Estimates, from a fitted model

ML-estimated band gap [electronvolts]
CaInO₂I, 3.39
Zn₀.₉₉Y₀.₀₁O, 3.28
Na4Mg0.99Cd0.01Ge2Se6, 2.53
POI, 2.88
CuMg₂Rh₄O₉, 1.54
Ce₅S₉As₂Br₃, 2.16
La₂Sr₀.₂Ca₀.₈Cu₂O₆.₀₃, 1.71
NdCl₀.₉F₀.₁O, 4.83